Estimates, from a fitted model

For each compound: ML-estimated microhardness [GPa]; ML-estimated melting point [kelvin]; ML-estimated room-temperature thermal conductivity [W/(cm K)]; ML-estimated α_L [10⁻⁶/K]
Ag3Si = 3.73, 1040, 0.481, 19.9
Sn6Sr = 0.98, 684, 0.125, 18.5
Cr7Ti3 = 7.9, 1838, 0.433, 7.5